Surrogate-model predictions

Pm-3m TiTc(100) on P-3m1 BaMg2Sb2(0001); ML-r2SCAN+rVV10 (remark: this method failed a lab check: work of separation); work of separation (WoS) 2.1 J/m2
YRh2(110)/Lu2O3(110) junction; ML-r2SCAN+rVV10 (remark: this method failed a lab check: work of separation); work of separation (WoS) 1.9 J/m2